Surrogate-model predictions for known or invented materials.

ML-DFT (r2SCAN) run on Hf₉Sc₃Co₄Ag₃Rh₂ (Immm) finished: 700–1350 nm absorption cross section per volume of a sphere in water in the small-particle limit = 5.05 μm²/μm³
ML-DFT (r2SCAN) run on TiMnGa (P6₃/mmc) (remark: probably metallic, and in good metals electrons carry most of the heat) finished: lower limit of lattice thermal conductivity = 1.13 W m⁻¹ K⁻¹
ML-DFT (r2SCAN) run on Pd3Ru2Hf7 (Cmmm) finished: transverse wave speed cT = 2.12 km/s
ML-DFT (r2SCAN) run on Ag₂MnAl (I4/mmm) finished: mean imaginary part of the interband dielectric function from 800 to 2500 nm = 29.0
ML-r²SCAN+rVV10 shifted to the HSE06 gap run on Pb₁₂H₁₂N₂S₈Pu (P1̄) finished: photon energy at which the direct absorption coefficient reaches 10 μm⁻¹ = 2.63 eV
ML-HSE06 with spin–orbit coupling run on interface of In₀.₁₂₅Al₀.₈₁₂₅Ga₀.₀₆₂₅N with InGaN (In fraction 0.25), (0001) orientation, at the in-plane lattice constant of GaN finished: predicted energy gap of the second layer = 2.26 eV
ML-DFT (r2SCAN) run on CaAg₂Ge (R3) finished: ε2^inter(0.5 eV) = 23.2
ML-DFT (r2SCAN) run on CrRh₄Sn₂ (R3̄m) finished: largest sphere-integrated spin magnetic moment = 3.10 μB